Machine-learning estimates, not calculations

- SiC [F-43m], N_Si with a neighbouring V_Si, q = 0, 3C: ML-estimated r2SCAN kinetic barrier to long-range diffusion 5.79 eV